Surrogate-model predictions

tetragonal AuBr(001) with a cubic HgPo(110) overlayer by ML-estimated r2SCAN+rVV10 (remark: this method failed a lab check: work of separation) → interfacial work of separation 0.34 J m⁻²